Learned estimates of DFT results (not simulated directly):

ML-r2SCAN with HSE06 band edges run on orthorhombic Ba₂Sc₂Te₅ (space group Cmc2₁, orthorhombic), Ba vacancy, under the most favorable growth conditions for the defect (remark: further charges may be stable) finished: defect formation energy E^f for a mid-gap Fermi level = 0.6 eV
ML-r2SCAN with HSE06 band edges run on orthorhombic B₂O₃ (diboron trioxide) (space group Cmc2₁, orthorhombic), B-site Al, under the most favorable growth conditions for the defect (remark: further charges may be stable) finished: defect formation energy E^f for a mid-gap Fermi level = 1.5 eV